Output of a DFT surrogate for real and hypothetical materials (not calculations)

When the (111) facet of LaNdAlFeS<sub>6</sub> [P23, #195] is calculated with ML-r2SCAN+U, the tensile surface stress τ averaged over in-plane directions is 0.38 N/m.

We ran ML-r2SCAN shifted to the HSE06 gap on AgAlSeS [Cc, #9] and found that its estimated energy difference ΔE (absorption onset minus band gap) is 0.197 eV.

When Ga(010) on K-ended KMgF3(001) (cubic perovskite structure) is calculated with ML-r2SCAN+rVV10 (remark: this method failed a lab check), the W<sub>adh</sub> (upper limit 2 × metal surface energy) is 0.223 J/m2.

When Na<sub>2</sub>Ge<sub>2</sub>S<sub>5</sub> [Cmcm, #63] (at 300 K) is calculated with ML-r2SCAN meta-GGA, the lattice thermal conductivity along the c axis is 0.52 W m-1 K-1.